Machine-learning estimates, not calculations

4H-SiC, complex of S substituting for C and Au substituting for C by ML-DFT-HSE06 => complex binding energy (positive if bound) for n-type limit, EF = Ec 1.62 eV
Ge, complex of a substitutional Be atom and a substitutional Ba atom by ML-DFT-HSE06 => complex binding energy (positive if bound) for Ba_Ge²⁺ + Be_Ge²⁻ + h⁺ → (Ba_Ge-Be_Ge)¹⁺ 1.86 eV
alpha-SnO, complex of the H interstitial and Ba substituting for Sn by ML-estimated DFT-HSE06 => complex binding energy (positive if bound) for n-type limit, EF = Ec 0.24 eV
beta-Si₃N₄ (space group P6₃/m, #176), complex of Y substituting for Si and C substituting for N by ML-DFT-HSE06 => complex binding energy (positive if bound) for p-type limit, EF = Ev 1.35 eV
InGaZnO4 (space group P2/m), K on Ga's site next to Re on Zn's site, an ordered alloy by ML-estimated DFT-HSE06 => complex binding energy (positive if bound) for K_Ga²⁻ + Re_Zn³⁺ → (K_Ga-Re_Zn)¹⁺ 1.97 eV
beta-Ga2O3 (space group C2/m), Ca on Ga's site next to Y on Ga's site by ML-predicted DFT-HSE06 => complex binding energy (positive if bound) for Ca_Ga¹⁻ + Y_Ga⁰ → (Ca_Ga-Y_Ga)¹⁻ 0.01 eV
anatase TiO₂, complex of In substituting for Ti and Ca substituting for Ti by estimated DFT-HSE06 => complex binding energy (positive if bound) for Ca_Ti⁰ + In_Ti⁰ → (Ca_Ti-In_Ti)⁰ 0.34 eV
monoclinic ZrO₂ (space group P2₁/c, #14), diffusion of the As_O-V_O complex, singly negative by ML-DFT-HSE06 => migration barrier 3.17 eV
HfZrO₄ (space group Pc, #7), complex of Se substituting for O and Na substituting for Hf, ordered arrangement of the alloy atoms by estimated DFT-HSE06 (remark: shallow levels aren't counted) => (1-/1+) CTL below the CBM 3.49 eV
α-Al2O3 (space group R-3c), C on O's site next to interstitial O by ML-DFT-HSE06 (remark: shallow levels aren't counted) => (4-/2-) CTL above the VBM 5.59 eV
ferroelectric orthorhombic HfO₂, complex of Sr substituting for Hf and Ba substituting for Hf by ML-predicted DFT-HSE06 (remark: shallow levels aren't counted) => (2-/0) CTL above the VBM 1.45 eV
ZnO, complex of Re substituting for Zn and Al substituting for Zn by surrogate DFT-HSE06 => complex binding energy (positive if bound) for Al_Zn¹⁺ + Re_Zn³⁺ → (Al_Zn-Re_Zn)⁴⁺ -1.42 eV
zinc-blende CdTe (space group F-43m), vacancy of Cd next to interstitial Cu by ML-predicted DFT-HSE06 (remark: shallow levels aren't counted) => (1-/1+) CTL above the VBM 0.27 eV
Si2N2O (space group Cmc21), C on N's site next to Ti on Si's site by ML-DFT-HSE06 (remark: shallow levels aren't counted) => (3-/2-) CTL above the VBM 6.49 eV
hexagonal La₂O₃ (space group P3̄m1, #164), complex of Ti substituting for La and I substituting for O by surrogate DFT-HSE06 (remark: shallow levels aren't counted) => (6+/8+) CTL above the VBM 0.01 eV
GaP, complex of the K interstitial and the K interstitial by estimated DFT-HSE06 => complex binding energy (positive if bound) for Kᵢ¹⁺ + Kᵢ¹⁺ + 2 e⁻ → (Kᵢ-Kᵢ)⁰ -0.19 eV